NbVMoRu (space group #216)
functional: ML-r2SCAN
plasma frequency: 4.02 eV

O-doped Ni at 800 K
functional: ML-r2SCAN
free energy of segregation to grain boundaries: -1.28 eV

Hf (space group P63/mmc), dilute Pd solute
functional: ML-r2SCAN
heat of solution from its element: -0.31 eV

amorphous Nb54Ta27Ti19 oxide
functional: ML-r2SCAN with HSE06's shift
remark: a learned potential made the glass; this method failed a lab check
predicted Tauc gap: 4.19 eV

1L MoSSe (S side down) contacted by Ir(111)
functional: ML-r2SCAN+rVV10 with HSE06 band edges
remark: this method failed a lab check
electron barrier: 0.71 eV

Ho₅Zr (space group #38)
functional: ML-r2SCAN
plasma frequency: 2.38 eV

Ti₂Rh(001) surface (space group #139)
functional: ML-RPBE
adsorption energy of N by RPBE: -2.87 eV

Si2ZrGa (space group Fm-3m), (100) surface
functional: ML-r2SCAN
surface energy: 0.76 J/m²

MgWO4 (space group P2/c), (010) surface
functional: ML-RPBE
adsorption energy of H by RPBE: 1.02 eV

P-421m BaTe3(100) on P-3m1 Mg3Nb6O11(11-20)
functional: ML-r2SCAN+rVV10 with HSE06 band edges
valence offset (film less substrate): -0.41 eV

Na₁₀CaSi₁₂ (space group #217)
functional: ML-r2SCAN
shear modulus: 16.7 GPa

CuMg₂AlSe₄ (space group #121), Al-site Be
functional: ML-r2SCAN with HSE06 band edges
remark: further charges may be stable
transition level above valence band (0/-1): 0.76 eV

TiGe₂/β-Ga₂O₃(2̄01)
functional: ML-r2SCAN with HSE06 band edges
remark: this method failed a lab check
electron barrier: -0.09 eV

tetragonal BaNb₄O₆(001)/antifluorite Na₂Te(111) junction
functional: ML-r2SCAN+rVV10
remark: this method failed a lab check
work of separation: 0.65 J/m²

MgSiO3 (space group P21/c), (001) surface, from the bulk band edges
functional: ML-HSE06
ionization energy: 8.56 eV

Sr₆SnO₈ (space group #225)
functional: ML-HSE06
formation energy: -2.60 eV per atom

Ba₄IrAu(113̄) surface (space group #15)
functional: ML-r2SCAN+rVV10
surface energy: 0.42 J/m²

Tm₂O₃ (thulium oxide) (space group #61), (210) surface
functional: ML-PBEsol
remark: 4f levels left out
ionization energy: 5.75 eV

KRb₇Li₄B₄AsP₇ (space group #2)
functional: ML-r2SCAN+rVV10
hole mass: 3.20 m_e

Y₃CuSiS₇ (space group #173)
functional: ML-r2SCAN
formation energy: -1.80 eV per atom

Mg6TlBi (space group Pm-3)
functional: ML-r2SCAN
shear modulus: 22.6 GPa

double perovskite barium nickel tungstate(111) surface, from the bulk band edges
functional: ML-HSE06
ionization energy: 5.38 eV

InScS₃ (space group #161), S vacancy migration, ion charge: -2, path: the easiest
functional: ML-r2SCAN on a learned potential's paths
migration barrier: 0.98 eV

C₁₄H₁₄IBr₃O₃S (space group #2)
functional: ML-r2SCAN+rVV10
hole mass: 7.7 m_e